Estimated by a model fitted to DFT

Formula	Space group	System	Method	Remark	Result
cubic BAs	F-43m	Ge substituting for B paired with a single Ta atom replacing B at nearest-neighbour distance	surrogate HSE06	shallow levels aren't counted	+2/+1 charge-state transition energy above the VBM 0.87 eV
wurtzite GaN	P63mc	W on Ga's site next to interstitial F	estimated HSE06	shallow levels aren't counted	(+1/0) level measured from the valence band maximum 2.34 eV